Estimates, from a fitted model

For each compound: ML-estimated highest optical mode frequency [cm⁻¹]; ML-estimated atomic volume [Å³]; ML-estimated formation enthalpy per atom [eV per atom]; ML-estimated thermal conductivity [W/(m K)]
dicesium zinc tetraiodide: 162 47.1 -1.4 0.48
Pb2ZnTeO6: 727 13.02 -1.4 1.6
As0.95P0.05: 347 22.6 0.01 4.0
FeSe0.7222S0.2407: 342 18.41 -0.41 3.6
K1.5Rb0.5MnF6: 636 15.60 -2.9 1.2
Ni2Bi2La: 195 21.8 -0.49 11
RbC: 1822 29.5 0.00 2.1
C2IrNa: 1623 14.58 0.06 14
Be0.08Ba0.92Ir4S8: 451 18.05 -0.75 3.6
Pd0.1675Rh0.5025Se2: 275 20.1 -0.39 2.3
Mn0.84Fe0.16CO3: 1468 10.44 -1.8 3.8
Li3Cu2F7: 613 10.21 -2.5 2.5
RhCsP2: 506 27.2 -0.64 6.0
Rb4Ba4CrCl15: 274 31.3 -2.5 0.68
SnGeSe3: 303 27.0 -0.38 1.2
Ni2CuO3: 551 9.39 -1.1 9
F0.05H1.91LuN0.02: 1279 10.80 -0.76 37
W2Ni2V2O13: 1002 11.28 -2.0 2.9
Fe4Y: 290 15.08 -0.07 15
MgGeSb2: 278 30.4 -0.16 6.5
As2Pt3S8: 437 21.6 -0.32 5.4
AlZnO3 (P63cm): 742 9.67 -2.6 9
Tb2CdSnO6: 652 13.40 -2.8 3.0
AgSiP3: 555 18.48 -0.18 2.3